Machine-learning estimates, not calculations

rock-salt MgO, first-neighbour pair formed by Cu at a site normally held by Mg and C on the Mg sublattice by surrogate HSE06 => binding energy for all-neutral constituents 1.99 eV
zinc-blende ZnSe, 1NN complex of Li occupying one Zn site with substitutional Mo on the Zn site by ML-predicted HSE06 => binding energy (positive if they attract) (Li_Zn(-1) + Mo_Zn(+2) → Li_Zn–Mo_Zn(+1)) 0.75 eV
alpha-quartz SiO2 in P3221, Ga_Si substitution paired with a Sr atom occupying a Si site by ML-predicted HSE06 => pair binding energy for a Fermi level at the conduction band's bottom -1.79 eV
bixbyite In2O3, Cl at an interstitial site next to K occupying one In site by ML-estimated HSE06 => binding energy of the pair in charge state -1 1.24 eV
Si2N2O in Cmc21, 1NN complex of a single S atom replacing O with F at an interstitial site by ML-predicted HSE06 => binding energy (positive if they attract) (S_O(+1) + F_i(+1) → S_O–F_i(+2)) 2.52 eV
cubic BN, complex of Ge on the B site and Zn replacing a B atom by ML-HSE06 => defect-pair binding energy for Ge_B(+1) + Zn_B(-1) → Ge_B–Zn_B(0) 0.58 eV
wurtzite GaN, complex of K replacing a Ga atom and a Si_N substitution by surrogate HSE06 => binding energy of the pair in charge state -2 0.63 eV
diamond, one H atom in an interstitial position paired with the Ga_C substitutional defect at nearest-neighbour distance by surrogate HSE06 => neutral-state association energy 3.13 eV